Estimated by a model fitted to DFT

At the ML-estimated HSE06 hybrid DFT level, interstitial hydrogen neighboring a tungsten-for-cadmium substitution (H(i)–W(Cd)) in sphalerite-type CdTe (remark: shallow levels aren't counted) shows a trap depth E_c − E_t (+2/+1) of 1.09 eV.

According to ML-estimated HSE06 hybrid DFT, Sr on Hf's site next to W on Hf's site in HfO2 (Pca21) (remark: shallow levels aren't counted) has a trap depth E_c − E_t (-6/-8) of 0.12 eV.

According to ML-HSE06 hybrid DFT, interstitial oxygen neighboring a fluorine-for-oxygen substitution (O(i)–F(O)) in monoclinic ZrO2 (P2_1/c) (remark: shallow levels aren't counted) has a trap depth E_c − E_t (+2/+1) of 4.48 eV.

According to estimated HSE06 hybrid DFT, an iron-for-zirconium substitution neighboring a silver-for-zirconium substitution (Fe(Zr)–Ag(Zr)) in HfZrO4 (Pc) (compositionally ordered alloy) (remark: shallow levels aren't counted) has a trap depth E_c − E_t (+1/0) of 4.86 eV.

According to ML-HSE06 hybrid DFT, B on Si's site next to Mg on Ge's site in zinc-blende SiGe (F-43m) (an ordered alloy) (remark: shallow levels aren't counted) has a trap depth E_c − E_t (0/-1) of 0.93 eV.

According to ML-HSE06 hybrid DFT, the silicon vacancy neighboring a hafnium-for-silicon substitution (V(Si)–Hf(Si)) in β-Si3N4 (remark: shallow levels aren't counted) has a trap depth E_c − E_t (+1/0) of 5.66 eV.

At the ML-estimated HSE06 hybrid DFT level, interstitial oxygen neighboring a tellurium-for-oxygen substitution (O(i)–Te(O)) in tetragonal SnO (remark: shallow levels aren't counted) shows a trap depth E_c − E_t (+1/0) of 0.43 eV.

At the ML-predicted HSE06 hybrid DFT level, a tin-for-gallium substitution neighboring an arsenic-for-gallium substitution (Sn(Ga)–As(Ga)) in beta-Ga2O3 (C2/m) (remark: shallow levels aren't counted) shows a trap depth E_c − E_t (+3/+1) of 1.65 eV.